These calculated values have been blurred a little, so none is exact

When As on Te's site next to a vacancy of Cd in zinc-blende CdTe [F-43m] is calculated with approximate HSE06 (remark: As_Te–v_Cd(+3) can rearrange into a lower defect; As_Te–v_Cd can rearrange into a lower defect; the host may rearrange around As_Te(+1)), the binding energy (positive if they attract) (As_Te(+1) + v_Cd(0) + 2 h⁺ → As_Te–v_Cd(+3)) is 2.87 eV. When a nearest-neighbor pair of Te replacing a Sb atom and a Ga atom occupying a Sb site in zinc-blende GaSb is calculated with approximate HSE06 (remark: Ga_Sb(0) may not be converged), the binding energy (positive if they attract) (Fermi level at the valence band's top) is -0.46 eV. When a vacancy on the O sublattice as a nearest neighbour of an empty O lattice site in A-type La2O3 is calculated with approximate HSE06, the reaction energy gain for v_O(-2) + v_O(-2) → v_O–v_O(-4) is 0.1 eV. We ran approximate HSE06 on Se substituting for S directly beside a single F atom replacing S in bulk 2H-MoS2 (remark: F_S–Se_S(0) has its parts in two layers) and found that its association energy for F_S(0) + Se_S(0) → F_S–Se_S(0) is 0.06 eV.